Surrogate-model predictions

Formula  Space group  System  Functional  Remark  Result
alpha-quartz O2Si  -  zirconium–zinc complex (Zr_{Si}–Zn_{Si})  surrogate HSE06 hybrid DFT  shallow levels aren't counted  (−/2−) CTL below the CBM 4.68 eV
β-Si3N4  P63/m  B on Si's site next to Ga on Si's site  ML-estimated HSE06 hybrid DFT  shallow levels aren't counted  (−/2−) CTL below the CBM 4.13 eV
rhombohedral AlLaO3  No. 167  manganese–arsenic complex (Mn_{i}–As_{La})  surrogate HSE06 hybrid DFT  shallow levels aren't counted  (5+/4+) CTL below the CBM 3.87 eV
cuprite (Cu2O)  -  tantalum–phosphorus complex (Ta_{Cu}–P_{O})  ML-HSE06 hybrid DFT  shallow levels aren't counted  donor ionization energy (+/0) 0.17 eV
h-BN  P63/mmc  Ba on B's site next to interstitial Fe  ML-HSE06 hybrid DFT  shallow levels aren't counted  (2+/+) CTL below the CBM 5.39 eV
zinc-blende CdTe  No. 216  zinc–carbon complex (Zn_{Cd}–C_{Te})  surrogate HSE06 hybrid DFT  shallow levels aren't counted  (2+/0) CTL below the CBM 1.5 eV
Ge-I  -  carbon–arsenic complex (C_{i}–As_{Ge})  surrogate HSE06 hybrid DFT  shallow levels aren't counted  (0/−) CTL below the CBM 0.14 eV
theta-Al2O3  -  niobium–boron complex (Nb_{Al}–B_{Al})  ML-estimated HSE06 hybrid DFT  shallow levels aren't counted  (0/−) CTL below the CBM 0.47 eV
zinc-blende GaP  F-43m  Mo on Ga's site next to interstitial Cu  ML-estimated HSE06 hybrid DFT  shallow levels aren't counted  (2+/+) CTL below the CBM 1.49 eV
4H-CSi  No. 186  oxygen–sodium complex (O_{i}–Na_{i})  ML-estimated HSE06 hybrid DFT  shallow levels aren't counted  (+/−) CTL below the CBM 1 eV
α-SnO  P4/nmm  Ge on Sn's site next to a vacancy of Sn  surrogate HSE06 hybrid DFT  shallow levels aren't counted  (−/2−) CTL below the CBM 0.44 eV
O4SiZr  No. 141  hafnium–carbon complex (Hf_{Zr}–C_{Zr})  ML-predicted HSE06 hybrid DFT  shallow levels aren't counted  (3+/2+) CTL below the CBM 6.27 eV
2H-AlN  -  tellurium–oxygen complex (Te_{N}–O_{N})  estimated HSE06 hybrid DFT  shallow levels aren't counted  (2+/0) CTL below the CBM 1.36 eV
wurtzite GaN  No. 186  cobalt–zinc complex (Co_{i}–Zn_{Ga})  ML-HSE06 hybrid DFT  shallow levels aren't counted  (2+/+) CTL below the CBM 2.67 eV